crystal & space group & system & method & result \\
\hline
Ir$_{3}$Y$_{2}$Ba & P6/mmm, hexagonal & neutral vacancy on the yttrium sublattice (VY) & ML-r²SCAN & vacancy-induced change in total magnetic moment 0.000 μ_B \\
B & Pnnm & - & ML-r²SCAN & elastic stiffness C33 491 GPa \\